Estimates only: a machine-learned model predicted what each named method would give, and no value below is a calculation or measurement. Some random noise has been added.

With ML-predicted r2SCAN, the minimum segregation energy (interface minus semiconductor interior, at the most favourable site) for interstitial hafnium at the interface of Si(100) with an overlayer of VGe2 (CrSi2 type) (remark: an idealized interface) is -2.5 eV.
Method: ML-predicted HSE06; property: pair binding energy (energy cost of separating the pair) for neutral pair from neutral constituents; structure: interstitial Hf next to interstitial Pd in zinc-blende SiGe (F-43m, an ordered alloy); value: 1.4 eV.
According to ML-predicted r²SCAN+rVV10, the relaxed interfacial work of separation for CoSi(110) covered first with a sheet density of 2.5e14 titanium atoms per cm² and then with Au(111) (remark: this method has passed no lab check, and failed one on pairs that react) equals 2.6 J m⁻².
The binding energy of the complex (positive = bound) for neutral defects that ML-predicted HSE06 assigns to the Zn–Ta complex (Zn_Si–Taᵢ) in zinc-blende SiGe (F4̄3m, #216, modeled as an ordered alloy) is about 1.7 eV.
The ML-predicted HSE06 data give the E_b (energy released on pairing) for neutral defects for the S_C–Bi_C complex in 4H-silicon carbide (P6_3mc) as about 0.17 eV.
Within the ML-predicted r2SCAN approximation, the interfacial work of separation (both surfaces relaxed, impurity retained by the one that binds it more strongly) for the Cu(111)/Nb-terminated NbB2(0001) interface with nitrogen impurities at 5.3e14 cm⁻² (remark: not checked against measurements) takes the value 2.44 J m⁻².
Entry for the Znᵢ-Ru(Si) complex in zincblende Si₀.₅Ge₀.₅ (an ordered alloy): ML-predicted HSE06 binding energy of the complex (neutral defects, positive = bound) = 1.94 eV.
Using ML-predicted r2SCAN, we find that the bulk-to-interface segregation energy for the PdSi/Si(110) heterointerface hosting the nickel interstitial (remark: an idealized interface) is about -1.4 eV.
Within ML-predicted HSE06, the pairing energy for neutral pair from neutral constituents (positive means attraction) for a defect pair of Br substituting for Si and In substituting for Si (Br_Si–In_Si) in zincblende Si0.5Ge0.5 (F-43m, chemically ordered alloy) comes to about 1.5 eV.
